## tungsten(IV) sulfide (WS2) (space group R3m, No. 160), point defect S_W, at the chemical potential limit most favorable to the defect
ML-r2SCAN+rVV10 with HSE06 band edges results
remark: further charges may be stable
E_f(q = 0, E_F = E_VBM): 3.4 eV

## Cu2CdSiSeS3 (space group Cm, No. 8), point defect Al_Si, at the chemical potential limit most favorable to the defect
ML-r2SCAN with HSE06 band edges results
remark: further charges may be stable
E_f(q = 0, E_F = E_VBM): 1.2 eV

## Ra3HfF10 (space group Cmcm, No. 63), point defect Cr_Hf, at the chemical potential limit most favorable to the defect
ML-r2SCAN with HSE06 band edges results
remark: further charges may be stable
E_f(q = 0, E_F = E_VBM): 0.9 eV

## YIrF6 (space group R-3), interstitial H, in the growth that favours it most
ML-r2SCAN with HSE06 band edges results
remark: further charges may be stable
E_f(q = 0, E_F = E_VBM): 2.6 eV

## Ca5Ge2N6 (space group C2/m, No. 12), point defect Ge_N, at the chemical potential limit most favorable to the defect
ML-r2SCAN with HSE06 band edges results
remark: further charges may be stable
E_f(q = 0, E_F = E_VBM): 2.5 eV

## Mn3Ge2Se4S4 (space group P-42m, No. 111), point defect Va_Ge, at the chemical potential limit most favorable to the defect
ML-r2SCAN with HSE06 band edges results
remark: further charges may be stable
E_f(q = 0, E_F = E_VBM): 1.7 eV

## KAgO (space group I4/mmm, No. 139), point defect Cl_O, at the chemical potential limit most favorable to the defect
ML-r2SCAN+rVV10 with HSE06 band edges results
remark: further charges may be stable
E_f(q = 0, E_F = E_VBM): 3.2 eV

## Na5La4Si4O16Cl (space group I-4), Cl on O's site, in the growth that favours it most
ML-r2SCAN with HSE06 band edges results
remark: further charges may be stable
E_f(q = 0, E_F = E_VBM): 3.1 eV

## Al2GeO5 (space group P-1, No. 2), point defect Si_Al, at the chemical potential limit most favorable to the defect
ML-r2SCAN with HSE06 band edges results
remark: further charges may be stable
E_f(q = 0, E_F = E_VBM): 3.3 eV

## ordered Mg0.25Cd0.5Zn0.25Se (space group I-4, No. 82), point defect N_Se, at the chemical potential limit most favorable to the defect
ML-r2SCAN+rVV10 with HSE06 band edges results
remark: further charges may be stable
E_f(q = 0, E_F = E_VBM): 3.2 eV

## boron monoarsenide (BAs) (space group F-43m, No. 216), point defect H_i, at the chemical potential limit most favorable to the defect
ML-r2SCAN with HSE06 band edges results
remark: further charges may be stable
E_f(q = 0, E_F = E_VBM): 3.4 eV

## defect chalcopyrite magnesium gallium selenide, point defect Se_Ga, at the chemical potential limit most favorable to the defect
ML-r2SCAN+rVV10 with HSE06 band edges results
remark: further charges may be stable
E_f(q = 0, E_F = E_VBM): 1.7 eV

## CaAs (space group P-62m, No. 189), point defect Mo_As, at the chemical potential limit most favorable to the defect
ML-r2SCAN+rVV10 with HSE06 band edges results
remark: further charges may be stable
E_f(q = 0, E_F = E_VBM): 3.3 eV

## BeHgSn2Sb4 (space group I-4), Al on Be's site, in the growth that favours it most
ML-r2SCAN with HSE06 band edges results
remark: further charges may be stable
E_f(q = 0, E_F = E_VBM): 0.4 eV

## ordered W0.5Mo0.5S2 (space group Amm2, No. 38), point defect Mn_W, at the chemical potential limit most favorable to the defect
ML-r2SCAN+rVV10 with HSE06 band edges results
remark: further charges may be stable
E_f(q = 0, E_F = E_VBM): 1.5 eV

## Ca3Li2Zn2P4 (space group P-3m1), Ca on Zn's site, in the growth that favours it most
ML-r2SCAN with HSE06 band edges results
remark: further charges may be stable
E_f(q = 0, E_F = E_VBM): 1.3 eV

## Mg4Te3Se (space group R3m), Te vacancy, in the growth that favours it most
ML-r2SCAN+rVV10 with HSE06 band edges results
remark: further charges may be stable
E_f(q = 0, E_F = E_VBM): 1.8 eV

## BeZnTe2 (space group I-42d, No. 122), point defect Te_Be, at the chemical potential limit most favorable to the defect
ML-r2SCAN+rVV10 with HSE06 band edges results
remark: further charges may be stable
E_f(q = 0, E_F = E_VBM): 2.3 eV

## Ca3Ga2P4 (space group C2/c, No. 15), point defect Zn_Ga, at the chemical potential limit most favorable to the defect
ML-r2SCAN with HSE06 band edges results
remark: further charges may be stable
E_f(q = 0, E_F = E_VBM): 0.8 eV

## Ba2SrSnS4 (space group Ibam), La on Ba's site, in the growth that favours it most
ML-r2SCAN+rVV10 with HSE06 band edges results
remark: further charges may be stable
E_f(q = 0, E_F = E_VBM): 1.1 eV

## Zr2N2Se (space group P63/mmc), S on N's site, in the growth that favours it most
ML-r2SCAN with HSE06 band edges results
remark: further charges may be stable
E_f(q = 0, E_F = E_VBM): 1.9 eV

## AgCuHgSiS4 (space group I-4), Al on Si's site, in the growth that favours it most
ML-r2SCAN with HSE06 band edges results
remark: further charges may be stable
E_f(q = 0, E_F = E_VBM): 1.2 eV

## Ca2C3 (space group Pnnm), P on C's site, in the growth that favours it most
ML-r2SCAN with HSE06 band edges results
remark: further charges may be stable
E_f(q = 0, E_F = E_VBM): 2.3 eV

## CsNiCl3-type cesium cadmium tribromide, point defect H_i, at the chemical potential limit most favorable to the defect
ML-r2SCAN+rVV10 with HSE06 band edges results
remark: further charges may be stable
E_f(q = 0, E_F = E_VBM): 2.9 eV

## TiO(SeO3) (space group C2/c, No. 15), point defect Sc_Ti, at the chemical potential limit most favorable to the defect
ML-r2SCAN with HSE06 band edges results
remark: further charges may be stable
E_f(q = 0, E_F = E_VBM): 1.8 eV

## MgBeSn2As4 (space group I-4, No. 82), point defect Al_Sn, at the chemical potential limit most favorable to the defect
ML-r2SCAN+rVV10 with HSE06 band edges results
remark: further charges may be stable
E_f(q = 0, E_F = E_VBM): 0.8 eV

## ordered RbNaSe0.5S0.5 (space group P4mm, No. 99), point defect Na_Rb, at the chemical potential limit most favorable to the defect
ML-r2SCAN+rVV10 with HSE06 band edges results
remark: further charges may be stable
E_f(q = 0, E_F = E_VBM): 0.3 eV

## AgAlTeSe (space group I212121), S on Se's site, in the growth that favours it most
ML-r2SCAN+rVV10 with HSE06 band edges results
remark: further charges may be stable
E_f(q = 0, E_F = E_VBM): 0.3 eV

## Zn8Te3Se3O2 (space group P-1), O on Zn's site, in the growth that favours it most
ML-r2SCAN with HSE06 band edges results
remark: further charges may be stable
E_f(q = 0, E_F = E_VBM): 2.6 eV

## AlGeTe3 (space group R-3, No. 148), point defect Sb_Te, at the chemical potential limit most favorable to the defect
ML-r2SCAN with HSE06 band edges results
remark: further charges may be stable
E_f(q = 0, E_F = E_VBM): 1.3 eV

## germanium disulphide (GeS2) (space group P4_2/nmc, No. 137), point defect Fe_Ge, at the chemical potential limit most favorable to the defect
ML-r2SCAN+rVV10 with HSE06 band edges results
remark: further charges may be stable
E_f(q = 0, E_F = E_VBM): 1.1 eV

## yttrium oxytungstate (Y2WO6) (space group P2_12_12_1, No. 19), point defect Pt_W, at the chemical potential limit most favorable to the defect
ML-r2SCAN with HSE06 band edges results
remark: further charges may be stable
E_f(q = 0, E_F = E_VBM): 3.2 eV